Estimates, from a fitted model

# ML-estimated ε_∞; ML-estimated fundamental gap [eV]; ML-estimated Debye temperature [K]; ML-estimated enthalpy of formation [eV/atom]; ML-estimated tensile modulus [gigapascals]
barium erbium lutetium oxide (BaEr2Lu2O7) 3.95, 5.2, 385, -3.8, 190
Ag1.99Se0.5Te0.5 11.9, 0.14, 148, -0.12, 37
Sc2Sr3Si3O12 3.24, 6.0, 625, -3.6, 200
Sn4GeAs4 26.6, 0.56, 243, -0.09, 80
Ge0.05Sn0.95P2S6 6.3, 2.3, 223, -0.34, 32
magnesium cadmium telluride (Mg0.1Cd0.9Te) 7.0, 1.7, 159, -0.56, 36
Nd0.1Y1.9O3 3.57, 5.7, 481, -3.9, 170
ruthenium tungsten sulfide (Ru0.5W0.5S1.95) 13.3, 1.2, 267, -0.60, 80